Estimated by a model fitted to DFT

compound, space group, system, functional, migration barrier [eV]
SiC, "F-43m, #216", "vacancy-assisted diffusion of substitutional Cd on Si sites, 3C, neutral", ML-predicted DFT-r2SCAN, 4.66
ZnTe, -, "interstitial Co (Co_i) diffusion, +1 charge state", ML-predicted DFT-r2SCAN, 0.46
ZnS, "F-43m, #216", "interstitial Sb (Sb_i) diffusion, zinc-blende, neutral", estimated DFT-r2SCAN, 0.65
GaAs, F-43m, "F migration by the vacancy mechanism, zinc-blende, on As's site, paired with a vacancy of As, charge +1", surrogate DFT-r2SCAN, 2.45